Estimates, from a fitted model

For each compound: ML-estimated elastic constant C33 [GPa]; ML-estimated compression modulus [GPa]; ML-estimated room-temperature thermal conductivity [W/(m K)]; ML-estimated highest phonon frequency [cm^-1]; ML-estimated enthalpy of formation from the elements [eV/atom]
S0.6O0.4, 29.5 8.4 3.3 892 -0.65
KNaPm6SeO13, 199 117 1.5 725 -3.12
YNi2Au2C, 235 150 16 599 -0.32
barium bromochloride (BaBrCl), 50 31.6 1.0 174 -2.83
KNiBr3, 41.7 19.5 1.0 248 -1.24
SrAu2F8, 32.8 20.9 1.0 616 -1.98
nickel(II) hydride (NiH2), 221 144 40 1176 0.01
YNiIn5, 127 73 47 200 -0.39
calcium fluoride hydride (CaHF), 104 62 5.0 884 -2.46
In0.6Sc0.4N, 247 149 12 629 -0.85
Cs3Yb2CoF12, 58 34.5 1.4 552 -3.47
TaAl2, 280 152 22 420 -0.27
CeRhSb0.1In4.9, 140 81 32 196 -0.53
TiCO4, 69 55 5.4 1601 -2.33
Se3Ga, 56 23.4 1.6 299 -0.48
HfRu2Si2, 346 199 21 497 -0.82